formula  space group  case  functional  energy of oxygen adsorption with the revised Perdew–Burke–Ernzerhof (RPBE) functional [eV]
Y5Ni2In4  Pbam  (010) face  ML-RPBE  -2.72